Be3CdPo4 in No. 121, H at an interstitial site (H_i)
functional: an ML model of the study of a defect (r2SCAN, against HSE06's band edges)
remark: further charges may be stable
ΔH_f of the defect at E_F = E_VBM + E_g/2 in its most favorable growth limit: 1.31 eV

S4N2 in No. 102, C dopant on a N site (C_N)
functional: an ML model of the study of a defect (r2SCAN+rVV10, against HSE06's band edges)
remark: further charges may be stable
ΔH_f of the defect at E_F = E_VBM + E_g/2 in its most favorable growth limit: 0.89 eV

Ca2NBr in No. 227, N on the Br site (N_Br), optimal growth conditions for forming the defect
functional: ML-r2SCAN with HSE06 band edges
remark: further charges may be stable
formation energy with the Fermi level at midgap: 1.91 eV

K2SrP4O12 in I-4, interstitial C, in the growth that favours it most
functional: ML-r2SCAN with HSE06 band edges
remark: further charges may be stable
formation energy with the Fermi level at midgap: 4.45 eV